MgEr/Ge (110) by ML-r2SCAN with HSE06 band edges (remark: this method failed a lab check; 4f levels left out) => electron barrier 0.55 eV
NbO on AlN(10-10) by ML-r2SCAN with HSE06 band edges (remark: this method failed a lab check) => electron barrier 2.59 eV
ZrGa/AlN (10$\bar{1}$0) by ML-r2SCAN with HSE06 band edges (remark: this method failed a lab check) => electron barrier 2.51 eV
Y$_{5}$Ge$_{3}$/InAs (001) by ML-r2SCAN with HSE06 band edges (remark: this method failed a lab check) => electron barrier -0.61 eV
NbO/c-BN (001) by ML-r2SCAN with HSE06 band edges (remark: this method failed a lab check) => electron barrier 4.03 eV
ScRh3 on CdSe(000-1) by ML-r2SCAN with HSE06 band edges (remark: this method failed a lab check) => electron barrier -0.05 eV
Ag$_{3}$Sn/InAlP$_{2}$ (001) by ML-r2SCAN with HSE06 band edges (remark: this method failed a lab check) => electron barrier 1.30 eV
ErPt$_{3}$/4H-SiC (0001) by ML-r2SCAN with HSE06 band edges (remark: this method failed a lab check; 4f levels left out) => electron barrier 1.57 eV
ZrBi/6H-SiC (000$\bar{1}$) by ML-r2SCAN with HSE06 band edges (remark: this method failed a lab check) => electron barrier 1.22 eV
TiRu/AlGaAs$_{2}$ (001) by ML-r2SCAN with HSE06 band edges (remark: this method failed a lab check) => electron barrier 0.87 eV
HfZn2 on 4H-SiC(000-1) by ML-r2SCAN with HSE06 band edges (remark: this method failed a lab check) => electron barrier 1.53 eV
Rh$_{3}$Te$_{2}$/AlN (0001) by ML-r2SCAN with HSE06 band edges (remark: this method failed a lab check) => electron barrier 2.19 eV
InBi/GaAs (001) by ML-r2SCAN with HSE06 band edges (remark: this method failed a lab check) => electron barrier 0.82 eV
TiZn$_{3}$/AlGaN$_{2}$ (000$\bar{1}$) by ML-r2SCAN with HSE06 band edges (remark: this method failed a lab check) => electron barrier 1.90 eV
Pt$_{2}$Si/SiGe (001) by ML-r2SCAN with HSE06 band edges (remark: this method failed a lab check) => electron barrier 0.81 eV
Er5Ga3 on InAlAs2(001) by ML-r2SCAN with HSE06 band edges (remark: this method failed a lab check; 4f levels left out) => electron barrier 0.19 eV
Er$_{3}$Si$_{5}$/AlN (000$\bar{1}$) by ML-r2SCAN with HSE06 band edges (remark: this method failed a lab check; 4f levels left out) => electron barrier 1.88 eV
VPd$_{3}$/AlGaAs$_{2}$ (001) by ML-r2SCAN with HSE06 band edges (remark: this method failed a lab check) => electron barrier 0.98 eV
Mo$_{3}$Si/BP (001) by ML-r2SCAN with HSE06 band edges (remark: this method failed a lab check) => electron barrier 1.18 eV
ScNi2Ga on diamond(110) by ML-r2SCAN with HSE06 band edges (remark: this method failed a lab check) => electron barrier 4.21 eV
SrSi on GaAs(001) by ML-r2SCAN with HSE06 band edges (remark: this method failed a lab check) => electron barrier 0.41 eV
NbGa3 on c-BN(001) by ML-r2SCAN with HSE06 band edges (remark: this method failed a lab check) => electron barrier 3.10 eV
Ru$_{2}$B$_{3}$/diamond (001) by ML-r2SCAN with HSE06 band edges (remark: this method failed a lab check) => electron barrier 4.70 eV
Ti$_{3}$Ir/ZnTe (110) by ML-r2SCAN with HSE06 band edges (remark: this method failed a lab check) => electron barrier 0.89 eV
ZrNi$_{3}$/AlSb (001) by ML-r2SCAN with HSE06 band edges (remark: this method failed a lab check) => electron barrier 0.92 eV
LaIr$_{5}$/diamond (111) by ML-r2SCAN with HSE06 band edges (remark: this method failed a lab check) => electron barrier 4.04 eV
VSb$_{2}$/BP (001) by ML-r2SCAN with HSE06 band edges (remark: this method failed a lab check) => electron barrier 1.06 eV
Hf$_{2}$Au/Cd$_{2}$SeTe (110) by ML-r2SCAN with HSE06 band edges (remark: this method failed a lab check) => electron barrier -0.33 eV
VP4 on Ge(111) by ML-r2SCAN with HSE06 band edges (remark: this method failed a lab check) => electron barrier 0.52 eV
WNi$_{4}$/β-Ga$_{2}$O$_{3}$ (100) by ML-r2SCAN with HSE06 band edges (remark: this method failed a lab check) => electron barrier 0.47 eV
NiSi on Ge(110) by ML-r2SCAN with HSE06 band edges (remark: this method failed a lab check) => electron barrier 0.54 eV
TiNi$_{2}$Ga/ZnO (0001) by ML-r2SCAN with HSE06 band edges (remark: this method failed a lab check) => electron barrier -0.83 eV